## TiIr₃ on a β-Ga₂O₃(100) substrate
ML-r²SCAN with HSE06 band edges results
remark: this method failed a lab check
barrier height ΦBp: 3.64 eV

## ScAu on a Ge(100) substrate
ML-r²SCAN with HSE06 band edges results
remark: this method failed a lab check
barrier height ΦBp: 0.36 eV

## ZrIr₃ on a 3C-SiC(100) substrate
ML-r²SCAN with HSE06 band edges results
remark: this method failed a lab check
barrier height ΦBp: 1.54 eV

## Ti₂Pd₃ on a H-terminated diamond(110) substrate
ML-r²SCAN with HSE06 band edges results
remark: this method failed a lab check
barrier height ΦBp: 0.51 eV